Rough figures, taken from calculations and perturbed at random

| Formula | Case | Method | Binding energy of the complex (energy cost of separating the pair) for (Si_Hf-Y_Hf)[-] formed from Si_Hf[0] + Y_Hf[-] [eV] |
|---|---|---|---|
| ferroelectric orthorhombic HfO2 | (Si_Hf + Y_Hf) complex | approximate HSE06 | 0.84 |